Values estimated by a neural network (not calculations).

With an ML model of a dielectric-dependent hybrid with spin–orbit coupling, we obtain for KNbO3/Y0.5Bi0.5Al0.25Lu0.75O3 on a (001) BiLuO3 substrate (remark: this method failed a lab check) a valence band offset Ev(KNbO3) − Ev(Y0.5Bi0.5Al0.25Lu0.75O3) of -0.52 eV. Calculations on SrZrO3/NaTa0.5Sb0.5O3 on a (001) SrTiO3 substrate with an ML model of a dielectric-dependent hybrid with spin–orbit coupling (remark: this method failed a lab check) yield a valence band offset Ev(SrZrO3) − Ev(NaTa0.5Sb0.5O3) of 0.25 eV.